ML estimates (not simulated directly).

Crystal	Space group	System	Method	Percent of heat-carrying phonon scattering due to four-phonon processes
CrO₃	#2	evaluated at temperature T = 300 K	ML-DFT-r2SCAN	31.6
CuSb₄AlSe₈	#24	evaluated at temperature T = 300 K	ML-r²SCAN+rVV10	11.4
Mg21Zn3Cd8Se32	C2/c	at 300 K	ML-r²SCAN+rVV10	13.0
InGaFe₂F₁₀	#3	evaluated at temperature T = 300 K	ML-DFT-r2SCAN	16.4
LaScAs₂	#216	evaluated at temperature T = 300 K	ML-DFT-r2SCAN	7.4
Mg₂Zr₇O₁₆	#148	evaluated at temperature T = 300 K	ML-DFT-r2SCAN	5.17
HgMg₂S₃	#9	evaluated at temperature T = 300 K	ML-r²SCAN+rVV10	22.2
BeCdSiGeN₄	#82	evaluated at temperature T = 300 K	ML-DFT-r2SCAN	2.77